Estimated by a model fitted to DFT

formula	system	functional	binding energy (positive if they attract) (Sn_W(-1) + K_i(+1) → Sn_W–K_i(0)) [eV]
2H-WSe2	pair made of an interstitial K atom and a Sn-for-W substitution	ML-predicted hybrid DFT (HSE06)	0.45